Output of a DFT surrogate (not simulated directly).

## NiIn2O4 (space group Imma), (101) surface
ML-r²SCAN+rVV10 results
ionization energy: 4.82 eV

## I2 Pt1 Zn1 (space group P2₁/m), (001) surface
ML-r²SCAN+rVV10 results
ionization energy: 5.21 eV